Surrogate-model predictions

When Er$_{2}$O$_{2}$Se (0001) on KLaO$_{2}$ (0001) is calculated with surrogate r²SCAN+rVV10, the interfacial work of separation is 0.32 J/m^2.

When the Zr (0001)/α-MoB-structured MoB (112) interface is calculated with surrogate r²SCAN+rVV10 (remark: this method has passed no lab check, and failed one on pairs that react), the interfacial work of separation is 4.38 J/m^2.